All results below come from a machine-learned surrogate that estimates what the named method would give; none is a calculation or measurement. Some random noise has been added.

Estimated defect-pair binding energy for an adsorbed vanadium atom adjacent to H substituting for Mo in monolayer MoTe2 (remark: all defects neutral) (ML-HSE06): about 3.3 eV.
In this work, the defect-defect binding energy for the Mo-on-Ga substitution paired with F at an interstitial site at nearest-neighbour distance in zinc-blende GaSb (remark: all defects neutral) at the ML-HSE06 level is 1.46 eV.
ML-HSE06 puts the neutral-state binding energy for Re at a site normally held by Ga in the first coordination shell of one Co atom in place of a host Ga atom in GaAs (F-43m) at 0.41 eV.
Within ML-HSE06, the neutral complex binding energy for the nearest-neighbour configuration of the Pd_Mo substitutional defect and O occupying one S site in bulk 2H-MoS2 comes to 0.25 eV.
Within ML-HSE06, the binding energy (cost of moving the two defects far apart, all species neutral) for the V_O defect and Ca on the Hf sublattice side by side in HfZrO4 comes to 6.95 eV.
The predicted defect binding energy (pair and separate parts all uncharged, positive means bound) for a single As vacancy with Pt on the In sublattice as its nearest neighbour in In0.5Ga0.5As, with In and Ga in alternate (001) planes (the real alloy is mostly random), using ML-HSE06, is 1.0 eV.
If you need the binding energy (separated minus paired, all defects neutral) for an extra Pd atom between lattice sites and Zr substituting for Hf side by side in HfO2 (Pca21), ML-HSE06 gives 0.7 eV.
